According to ML-r2SCAN+rVV10, non-crystalline Si–Mg–O–N (29 at.% Si, 13.7 at.% Mg, 28.7 at.% O and 28.7 at.% N) (remark: a learned potential made the glass) has a dens. of 2.9 g cm⁻³.